ML-HSE06 gives La3ZnAlS7 (P63) an estimated Eg of 3.26 eV. ML-HSE06 predicts that In4Sn4Se6S11 (Pc) has an estimated Eg of 1.49 eV.